Approximate values from a learned model for real and hypothetical materials:

When Sr2MnPd3Ge4 in Pmmn is calculated with ML-r²SCAN, the free-carrier plasma frequency is 3.4 eV.
We ran ML-r²SCAN on a KCu2Sb2(132) slab in C2/m and found that its WF is 3.8 eV.
We ran ML-r²SCAN+rVV10 with HSE06 band edges on P42/mnm SnO2(101) on F-43m AlAs(110) and found that its hole barrier from SnO2 into AlAs is -2.4 eV.
When a Be3AlAsTe3(11-20) slab in P3m1 is calculated with ML-r²SCAN+rVV10, the valence band maximum below the vacuum level is 5.5 eV.
We ran ML-r²SCAN on melt-quenched amorphous germanium-antimony-selenium-sulfur (30 at.% Ge, 20 at.% Sb, 35 at.% Se and 15 at.% S) (remark: a learned potential made the glass) and found that its static dielectric constant is 20.
We ran ML-r²SCAN+rVV10 on a neutral uranium vacancy defect in UCBr in P4/nmm (U-rich) and found that its ΔEf is 4.0 eV.
We ran ML-HSE on eringaite (calcium scandium silicate) and found that its electronic part of the relative permittivity (εel) is 3.1.
We ran ML-r²SCAN+rVV10 on a neutral zinc vacancy defect in Ca2BaZn3 in Cm (Zn-rich) and found that its ΔEf is 0.6 eV.
When CaS2O6 in P21/c is calculated with ML-r²SCAN, the average electron effective mass is 3 m_e.
When Rb3Er2Te6Mo in P-1 is calculated with ML-r²SCAN+rVV10, the K0 is 29 GPa.
When Nb3MoGa2C2 in P3m1 is calculated with ML-r²SCAN, the free-carrier plasma frequency is 4.2 eV.
We ran ML-r²SCAN on CaNi4Sb3 in P4/mmm and found that its rigidity modulus is 29 GPa.
When melt-quenched amorphous germanium-arsenic-tellurium (20 at.% Ge, 16 at.% As and 64 at.% Te) is calculated with ML-r²SCAN+rVV10 (remark: a learned potential made the glass), the per-atom formation energy is 0.1 eV per atom.
When Zn0.5Cd0.5Se0.125Te0.875/InSb0.5625P0.4375 on a (001) GaSb substrate is calculated with ML-HSE06 + SOC (remark: this method failed a lab check), the hole barrier from Zn0.5Cd0.5Se0.125Te0.875 into InP0.4375Sb0.5625 is -0.4 eV.
We ran ML-r²SCAN on K4Na3CdSbAs4 in P4/mmm (remark: without LO-TO splitting) and found that its highest-frequency Γ mode without LO–TO splitting is 240 cm⁻¹.
When GaAs/Al0.375Ga0.625As0.75Sb0.25 on a (001) GaAs substrate is calculated with ML-HSE06 + SOC (remark: this method failed a lab check), the electron barrier from GaAs into Al0.375Ga0.625As0.75Sb0.25 is 0.3 eV.
We ran ML-r²SCAN on La6Sr2Ca in P-6m2 and found that its free-carrier plasma frequency is 1.7 eV.
We ran ML-r²SCAN+rVV10 on a Tl(0001)/S-ended Ti2SC(0001) stack (remark: this method failed a lab check) and found that its work of separation W_sep is 1.1 J/m^2.
We ran ML-r²SCAN on La2CuC2 in P42/mnm and found that its predicted VBM–CBM gap is 0.0 eV.
We ran ML-r²SCAN on the a-SiO2/a-HfO2 interface with Sm–Y oxide interlayer (cation ratio 50:50) (remark: a learned potential made the glass; this method failed a lab check; the HfO2 is largely crystalline) and found that its Vth change is -0.45 V.
When zirconium tungstate (ZrW2O8) in C2/c is calculated with ML-r²SCAN, averaged at 300 K, over all directions, the average hole effective mass is 4 m_e.
When SrBe7P16 in P-6m2 is calculated with ML-r²SCAN+rVV10, the rigidity modulus is 62 GPa.
When Nb5C4N in I4/m is calculated with ML-r²SCAN, the rigidity modulus is 202 GPa.
We ran ML-r²SCAN+rVV10 on Zn(0001) on Na2O(110) (antifluorite structure) (remark: this method failed a lab check) and found that its work of separation W_sep is 1.1 J/m^2.
We ran ML-r²SCAN+rVV10 on CaNb2O4(010) with an AlInP2(112) [zincblende (110)] overlayer (remark: this method failed a lab check) and found that its work of separation W_sep is 0.9 J/m^2.
When lithium on the strontium site in Sr2ZnO3 in Pnma is calculated with ML-r²SCAN with HSE06 band edges (remark: further charges may be stable), the (0/-) thermodynamic transition level above the valence band edge is 0.9 eV.
When Ge12H9IFe2S in P-1 is calculated with ML-r²SCAN+rVV10, the mh* is 4 m_e.
When P3121 GeO2(10-10) on I41/a CaMoO4(001) is calculated with ML-r²SCAN+rVV10 with HSE06 band edges, the hole barrier from GeO2 into CaMoO4 is -0.3 eV.
When the (0001) surface of Ba3CdTa2O9 in P63/m (from the bulk band edges) is calculated with ML-HSE, the valence band maximum below the vacuum level is 5.0 eV.
We ran ML-r²SCAN with HSE06 band edges on VSb2 on ZnS(110) (remark: this method failed a lab check) and found that its n-SBH is 1.6 eV.
We ran ML-r²SCAN with HSE06 band edges on BeAu on top of GaN(0001) (remark: this method failed a lab check) and found that its n-SBH is 0.7 eV.
We ran ML-r²SCAN on B and Cr on each other's sites in Sc2CrCo3B12 in C2/m (charge: 0) and found that its formation energy of a close antisite pair is 4.2 eV.